Within ML-r2SCAN+rVV10, RbKMg2Sb2 in #99 (remark: without LO-TO splitting) is found to have a highest zone-center phonon frequency of 255 cm-1.
Sr6SbP2N in #62 was studied in ML-HSEsol (remark: without LO-TO splitting), where its highest zone-center phonon frequency equals 405 cm-1.
Within ML-r2SCAN, BaCrThN4 in #11 (remark: without LO-TO splitting) is found to have a highest zone-center phonon frequency of 924 cm-1.
Within ML-r2SCAN+rVV10, GaSeS in #31 (remark: without LO-TO splitting) is found to have a highest zone-center phonon frequency of 388 cm-1.
Within ML-r2SCAN, PdGeF6 in #148 (remark: without LO-TO splitting) is found to have a highest zone-center phonon frequency of 635 cm-1.
Within ML-HSE06, TeSO4 in #156 (remark: without LO-TO splitting) is found to have a highest zone-center phonon frequency of 1063 cm-1.
Within ML-r2SCAN, MgZnF4 in C2/c (remark: without LO-TO splitting) is found to have a highest zone-center phonon frequency of 540 cm-1.
Ce2Rh2O7 in #227 was studied in ML-r2SCAN+rVV10 (remark: without LO-TO splitting), where its highest zone-center phonon frequency equals 634 cm-1.
Within ML-r2SCAN, IrGe3Bi2 in P1 (remark: without LO-TO splitting) is found to have a highest zone-center phonon frequency of 251 cm-1.
Within ML-r2SCAN, SrB2Se4 in P21/c (remark: without LO-TO splitting) is found to have a highest zone-center phonon frequency of 676 cm-1.
Within ML-r2SCAN+rVV10, Y3Au3Bi4 in #220 (remark: without LO-TO splitting) is found to have a highest zone-center phonon frequency of 157 cm-1.
Sr6Ga2Se5S3 in P-4m2 was studied in ML-r2SCAN (remark: without LO-TO splitting), where its highest zone-center phonon frequency equals 291 cm-1.
MnZn2O4 in Fd-3m was studied in ML-r2SCAN (remark: without LO-TO splitting), where its highest zone-center phonon frequency equals 692 cm-1.
Within ML-r2SCAN, CaTaSbO6 in P-31c (remark: without LO-TO splitting) is found to have a highest zone-center phonon frequency of 730 cm-1.
MoAsO4 in #33 was studied in ML-r2SCAN (remark: without LO-TO splitting), where its highest zone-center phonon frequency equals 899 cm-1.
Within ML-r2SCAN+U, K2V4FeO12 in #30 (remark: without LO-TO splitting) is found to have a highest zone-center phonon frequency of 999 cm-1.
Within ML-r2SCAN, CaYBeTaO6 in Pc (remark: without LO-TO splitting) is found to have a highest zone-center phonon frequency of 859 cm-1.
KZrBF6 in #205 was studied in ML-r2SCAN (remark: without LO-TO splitting), where its highest zone-center phonon frequency equals 1055 cm-1.
CoAl3O6 in #155 was studied in ML-r2SCAN+U (remark: without LO-TO splitting), where its highest zone-center phonon frequency equals 782 cm-1.
Within ML-r2SCAN+rVV10, HfTe5 in #8 (remark: without LO-TO splitting) is found to have a highest zone-center phonon frequency of 193 cm-1.
Within ML-r2SCANh, LiZnSbO4 in P4322 (remark: without LO-TO splitting) is found to have a highest zone-center phonon frequency of 739 cm-1.
Within ML-r2SCAN+U, MgHfTe4 in #13 (remark: without LO-TO splitting) is found to have a highest zone-center phonon frequency of 223 cm-1.
PdGa5Te8 in #2 was studied in ML-r2SCAN+rVV10 (remark: without LO-TO splitting), where its highest zone-center phonon frequency equals 232 cm-1.
Sr4VMoO8 in #12 was studied in ML-r2SCAN+U (remark: without LO-TO splitting), where its highest zone-center phonon frequency equals 770 cm-1.
Within ML-r2SCAN+rVV10, CsSeCN in #15 (remark: without LO-TO splitting) is found to have a highest zone-center phonon frequency of 2146 cm-1.
MgScGaS4 in P31c was studied in ML-r2SCAN+rVV10 (remark: without LO-TO splitting), where its highest zone-center phonon frequency equals 422 cm-1.
Within ML-r2SCAN+rVV10, SnGeSe4 in #112 (remark: without LO-TO splitting) is found to have a highest zone-center phonon frequency of 302 cm-1.
Within ML-r2SCAN, C14H22 in #14 (remark: without LO-TO splitting) is found to have a highest zone-center phonon frequency of 3250 cm-1.
Lu3Cu2P3O14 in Cmm2 was studied in ML-r2SCAN (remark: without LO-TO splitting), where its highest zone-center phonon frequency equals 1135 cm-1.
Within ML-r2SCANh, Cu2TlGaS4 in #121 (remark: without LO-TO splitting) is found to have a highest zone-center phonon frequency of 352 cm-1.
BiYSe3 in #62 was studied in ML-r2SCAN (remark: without LO-TO splitting), where its highest zone-center phonon frequency equals 207 cm-1.
Within ML-r2SCAN, Ba2YF7 in P3m1 (remark: without LO-TO splitting) is found to have a highest zone-center phonon frequency of 443 cm-1.